Estimated by a model fitted to DFT

{"formula": "P6_3/mmc Ti2InN(10-10) deposited on Pmmm KAuO2(001)", "xc": "ML-r²SCAN+rVV10", "remark": "this method failed a lab check: work of separation", "work per unit area to separate the interface into two free surfaces [J/m2]": 0.25}
{"formula": "Im-3m Nb(110) on P-62m SrAs(10-10)", "xc": "ML-r²SCAN+rVV10", "remark": "this method failed a lab check: work of separation", "work per unit area to separate the interface into two free surfaces [J/m2]": 2.14}